Surrogate-model predictions

With ML-r²SCAN+rVV10, we obtain for Fm-3m ThN(100) on Fm-3m MgS(100) (remark: this method failed a lab check: work of separation) an ideal work of separation (W_sep) of 1.66 J/m^2.